ML-r2SCAN meta-GGA gives amorphous Si₃₂.₆Al₅.₈O₃₇N₂₄.₆ (remark: a learned potential made the glass) a static dielectric constant of 6.26. ML-r2SCAN meta-GGA predicts that amorphous Hf57Co22B16Si5 oxynitride with 16% N (remark: a learned potential made the glass) has a static dielectric constant of 16.2. ML-r2SCAN meta-GGA predicts that amorphous Sn₁₈.₉La₁₁.₁Zn₃.₇Al₃.₃O₆₃ (remark: a learned potential made the glass) has a static dielectric constant of 16.9. ML-r2SCAN meta-GGA predicts that amorphous Ti77Bi12Y11 oxide (remark: a learned potential made the glass) has a static dielectric constant of 30.9. ML-r2SCAN meta-GGA predicts that amorphous Ta85Zr15 oxide (remark: a learned potential made the glass) has a static dielectric constant of 19.6. ML-r2SCAN meta-GGA gives amorphous germanium-silicon-tellurium-sulfur (16 at.% Ge, 62 at.% Si, 17 at.% Te and 5 at.% S) (remark: a learned potential made the glass) a static dielectric constant of 15.6. ML-r2SCAN meta-GGA predicts that amorphous germanium-silicon-tellurium (14 at.% Ge, 40 at.% Si and 46 at.% Te) (remark: a learned potential made the glass) has a static dielectric constant of 14.7. ML-r2SCAN meta-GGA gives amorphous Ca₂₃Si₁₈O₅₉ (remark: a learned potential made the glass) a static dielectric constant of 9.4. ML-r2SCAN meta-GGA predicts that amorphous Hf₂₁Si₉.₉Zr₅.₉O₄₂.₃N₂₀.₉ (remark: a learned potential made the glass) has a static dielectric constant of 18.2. ML-r2SCAN meta-GGA predicts that amorphous Al₃₁.₂Zr₁₁.₅O₃₂.₁N₂₅.₂ (remark: a learned potential made the glass) has a static dielectric constant of 14.3. ML-r2SCAN meta-GGA gives amorphous Si62Al25B8Mg5 oxide (remark: a learned potential made the glass) a static dielectric constant of 4.73. ML-r2SCAN meta-GGA gives amorphous In₂₃.₇Ti₇.₃Ga₅.₃Sn₁.₉O₆₁.₈ (remark: a learned potential made the glass) a static dielectric constant of 17.4. ML-r2SCAN meta-GGA gives amorphous Zr₂₆.₄Y₆.₁Ba₅.₇O₄₉.₃N₁₂.₃ (remark: a learned potential made the glass) a static dielectric constant of 22.1. ML-r2SCAN meta-GGA predicts that amorphous Fe45La33Si22 oxide (remark: a learned potential made the glass) has a static dielectric constant of 15.6. ML-r2SCAN meta-GGA gives amorphous Y₁₇.₈Ti₁₁.₉La₄.₈Si₂.₆O₆₂.₉ (remark: a learned potential made the glass) a static dielectric constant of 20.5. ML-r2SCAN meta-GGA gives amorphous zirconium-carbon (46 at.% Zr and 54 at.% C, mass density 2.505 g cm⁻³) (remark: a learned potential made the glass) a static dielectric constant of 17.6.